1. MoSnO5 [P21/c, #14]: ML-HSE06+D3 estimated energy gap 3.21 eV
2. GaCa2PN4(001) [P21/m, #11]: ML-r²SCAN E_vac − E_VBM 3.46 eV
3. GaMnPd2 [I4/mmm, #139]: ML-r²SCAN shear modulus 42.1 GPa
4. Al4Ir3Fe [I4/mmm, #139]: ML-r²SCAN shear modulus 131 GPa
5. Ti3C2Cl2/1L WSSe (S side down) contact: ML-r2SCAN+rVV10 unrelaxed work of separation W_sep 0.29 J/m2
6. Mg5Si4(110) [P41212, #92]: ML-r²SCAN work function Φ 3.77 eV
7. AgMg2Th6 [C2/m, #12], neutral vacancy on the Th sublattice, Th-rich limit: ML-r²SCAN E_form 1.79 eV
8. Sn4Ca3Na6Ge2O18 [Fdd2, #43]: ML-r²SCAN electronic part of the relative permittivity at the r²SCAN level 3.16
9. KSi3BO8 [P-1, #2]: ML-r²SCAN (remark: without LO-TO splitting) maximum zone-center phonon frequency (no LO-TO splitting) 1233 cm^-1
10. TiCa4N4(111) [P-1, #2], from the bulk band edges: ML-HSE06 E_vac − E_VBM 2.42 eV
11. Al2SiO5 [Pnma]: ML-r²SCAN bulk elastic modulus 170 GPa
12. Ti3TeS5(110) [Pmn21, #31]: ML-r2SCAN+rVV10 surface energy 0.39 J/m2
13. NiTe2/1L SnS2 contact: ML-r2SCAN+rVV10 with HSE06 band edges (remark: this method failed a lab check) barrier height Φ_Bn 0.25 eV
14. In0.625Al0.375As0.875Sb0.125/Ga0.0625In0.9375As, strained to InP (110): ML-HSE06 + spin-orbit coupling (remark: this method failed a lab check) conduction band offset (In0.9375Ga0.0625As relative to In0.625Al0.375As0.875Sb0.125) -0.48 eV
15. RuGa on GaN(10-10): ML-r2SCAN with HSE06 band edges (remark: this method failed a lab check) barrier height Φ_Bn 1.25 eV
16. I4/mmm Bi2O2Se(101) on Pm-3m BaSnO3(100): ML-r2SCAN+rVV10 with HSE06 band edges valence band offset (Bi2O2Se relative to BaSnO3) 1.47 eV
17. Nb2MgO6(110) [Pbcn, #60]: ML-r²SCAN surface energy 1.14 J/m2
18. YNa2KSi6O15 [Imma, #74], Zr on the Y site: ML-HSE06 (remark: further charges may be stable) (0/+) CTL above the VBM 5.64 eV
19. ZrSiSe/1L WS2 contact: ML-r2SCAN+rVV10 with HSE06 band edges (remark: this method failed a lab check) barrier height Φ_Bn 1.16 eV
20. amorphous Ba–As–Te–Se (6 at.% Ba, 52 at.% As, 13 at.% Te and 29 at.% Se): ML-r2SCAN with HSE06's shift (remark: a learned potential made the glass; this method failed a lab check) estimated Tauc bandgap E_g 1.11 eV
21. monolayer ZrNCl on Bi(01-12): ML-r2SCAN+rVV10 with HSE06 band edges (remark: this method failed a lab check) barrier height Φ_Bn 0.19 eV
22. amorphous hafnium strontium oxide (Sr/(Hf+Sr) = 0.16): ML-r2SCAN+rVV10 (remark: a learned potential made the glass) mass per unit volume 8.59 g cm⁻³
23. largely disordered NbTa on amorphous ZrO2 with 4.5 O/nm² between them: ML-r²SCAN (remark: a learned potential made the glass) unrelaxed work of separation 3.40 J/m2
24. IrFe3O6 [Pm, #6], at a temperature of 300 K: ML-r²SCAN isotopically pure lattice thermal conductivity 7.4 W/(m·K)
25. Zn2AsNbO6 [P4mm]: ML-r²SCAN ΔH_f -1.89 eV per atom
26. amorphous AlSiScOx (Al:Si:Sc = 65:21:14): ML-r²SCAN (remark: a learned potential made the glass) static relative permittivity 8.6
27. amorphous Ga–Sb–Te (17 at.% Ga, 24 at.% Sb and 59 at.% Te): ML-r2SCAN with HSE06's shift (remark: a learned potential made the glass; this method failed a lab check) estimated Tauc bandgap E_g 0.77 eV
28. Be4TaCu [P6/mmm, #191]: ML-r²SCAN bulk elastic modulus 166 GPa
29. AlHg2KS4 [I222, #23], F on the S site: ML-HSE06 (remark: further charges may be stable) (0/+) CTL above the VBM 1.73 eV
30. amorphous Ga-Sc-Al-O-N (cation ratio Ga:Sc:Al = 53:23:24, N/(N+O) = 0.1): ML-r²SCAN (remark: a learned potential made the glass) ΔE_f -2.58 eV per atom
31. LiLaS2 [Pmma, #51]: ML-r2SCAN and HSE06 electronic contribution to the dielectric constant 5.41
32. SrNb2O6(010)/polar orthorhombic ZrO2(110) interface: ML-r2SCAN+rVV10 with HSE06 band edges valence band offset (SrNb2O6 relative to ZrO2) -0.33 eV